{"compound": "Ag₄Gd₄Sr₆SeS₃O₁₀", "space_group": "I4/mmm, no. 139", "method": "ML-r²SCAN", "elastic stiffness constant C33 [GPa]": 112}
{"compound": "Ba2Pt4SrGa3", "space_group": "P-4m2", "method": "ML-r²SCAN", "elastic stiffness constant C33 [GPa]": 96}
{"compound": "CrSn₂BaF₈", "space_group": "P1̄, no. 2", "method": "ML-r²SCAN+U", "elastic stiffness constant C33 [GPa]": 58}
{"compound": "C₆H₄BaN₂O₅", "space_group": "P1̄, no. 2", "method": "ML-r²SCAN+rVV10", "elastic stiffness constant C33 [GPa]": 51}
{"compound": "Mg8CoAl3", "space_group": "P63mc", "method": "ML-r²SCAN", "elastic stiffness constant C33 [GPa]": 100}
{"compound": "Pt₃Pd₂In₃Ca₂Li₂", "space_group": "Cm, no. 8", "method": "ML-r²SCAN", "elastic stiffness constant C33 [GPa]": 111}
{"compound": "MnLiTe₂", "space_group": "I4̄2d, no. 122", "method": "ML-r²SCAN+rVV10", "elastic stiffness constant C33 [GPa]": 36}
{"compound": "Se16H18O6", "space_group": "P-1", "method": "ML-r²SCAN+rVV10", "elastic stiffness constant C33 [GPa]": 29}
{"compound": "CrFe3Si2", "space_group": "P4/mmm", "method": "ML-r²SCAN", "elastic stiffness constant C33 [GPa]": 439}
{"compound": "MoIn₂MnO₈", "space_group": "Cmmm, no. 65", "method": "ML-r²SCAN+U", "elastic stiffness constant C33 [GPa]": 405}
{"compound": "Ti₂LaTe₄", "space_group": "C2/m, no. 12", "method": "ML-r²SCAN", "elastic stiffness constant C33 [GPa]": 82}
{"compound": "Ca2ZrRuO6", "space_group": "P21/c", "method": "ML-r²SCAN", "elastic stiffness constant C33 [GPa]": 299}
{"compound": "ScCu4P3Se8", "space_group": "P21", "method": "ML-r²SCAN+rVV10", "elastic stiffness constant C33 [GPa]": 94}
{"compound": "CdRb₄As₂Cl₁₂", "space_group": "R3̄m, no. 166", "method": "ML-r²SCAN+rVV10", "elastic stiffness constant C33 [GPa]": 40}
{"compound": "ZrV₄GeB₂", "space_group": "I4/mcm, no. 140", "method": "ML-r²SCAN", "elastic stiffness constant C33 [GPa]": 339}
{"compound": "SnNbY", "space_group": "I4/mmm, no. 139", "method": "ML-r²SCAN", "elastic stiffness constant C33 [GPa]": 170}
{"compound": "SnCaBa₂Se₄", "space_group": "P2/m, no. 10", "method": "ML-r²SCAN+rVV10", "elastic stiffness constant C33 [GPa]": 74}
{"compound": "PtCu", "space_group": "Pnma, no. 62", "method": "ML-r²SCAN", "elastic stiffness constant C33 [GPa]": 312}
{"compound": "Pt₂Pd₃Mn₃", "space_group": "Cmmm, no. 65", "method": "ML-r²SCAN", "elastic stiffness constant C33 [GPa]": 226}
{"compound": "ZnCa₂As₂", "space_group": "Ibam, no. 72", "method": "ML-r²SCAN+rVV10", "elastic stiffness constant C33 [GPa]": 103}
{"compound": "La8SnBi5", "space_group": "I-4", "method": "ML-r²SCAN+rVV10", "elastic stiffness constant C33 [GPa]": 97}
{"compound": "MoZnMg₂N₄", "space_group": "I4̄2m, no. 121", "method": "ML-r²SCAN", "elastic stiffness constant C33 [GPa]": 183}
{"compound": "Y2SeS2", "space_group": "Immm", "method": "ML-r²SCAN", "elastic stiffness constant C33 [GPa]": 95}
{"compound": "BiP2S7", "space_group": "Fddd", "method": "ML-r²SCAN+rVV10", "elastic stiffness constant C33 [GPa]": 33}